Estimates for ideal, clean interfaces

surrogate r2SCAN+rVV10 run on F4̄3m CuI(100)/Pnma YF₃(010) interface finished: work of separation per unit area = 0.23 J m⁻²
surrogate r2SCAN+rVV10 run on P4₂/mnm IrO₂(101)/Fm3̄m ThGe(100) interface finished: work of separation per unit area = 3.48 J m⁻²
surrogate r2SCAN+rVV10 run on I4₁22 CdAs₂(100)/P6₃mc CdS(0001)A interface finished: work of separation per unit area = 0.59 J m⁻²
surrogate r2SCAN+rVV10 run on Pnma CoB(001)/P6₃/mmc MgMoN₂(0001) interface (remark: this method failed a lab check: work of separation) finished: work of separation per unit area = 3.01 J m⁻²
surrogate r2SCAN+rVV10 run on Pm-3m NbRh3(100) on Fm-3m HoS(100) finished: work of separation per unit area = 3.07 J m⁻²
surrogate r2SCAN+rVV10 run on Mg(0001) on PbWO₄(001) (scheelite structure) (remark: this method failed a lab check: a work of adhesion's change between two substrates) finished: interface separation energy = 0.77 J m⁻²
surrogate r2SCAN+rVV10 run on Re(0001) on SiO₂(001) (α-cristobalite structure) (remark: this method failed a lab check: a work of adhesion's change between two substrates) finished: interface separation energy = 2.58 J m⁻²
surrogate r2SCAN+rVV10 run on P2₁3 PdGa(100)/P6₃/mmc CaIn₂P₂(0001) interface (remark: this method failed a lab check: work of separation) finished: work of separation per unit area = 1.99 J m⁻²
surrogate r2SCAN+rVV10 run on Pm3̄m NbIr₃(111)/P6₃/mmc Ti₃Al(0001) interface finished: work of separation per unit area = 5.82 J m⁻²
surrogate r2SCAN+rVV10 run on Re(0001) on Sn-ended SrSnO3(010) (orthorhombic perovskite structure) (remark: this method failed a lab check: a work of adhesion's change between two substrates) finished: interface separation energy = 2.36 J m⁻²
surrogate r2SCAN+rVV10 run on P6₂22 TaGe₂(101̄0)/R3̄m KErS₂(101̄4) interface (remark: this method failed a lab check: work of separation) finished: work of separation per unit area = 1.12 J m⁻²
surrogate r2SCAN+rVV10 run on Pm3̄m MgPd(110)/Pm3̄m NbIr₃(100) interface finished: work of separation per unit area = 3.61 J m⁻²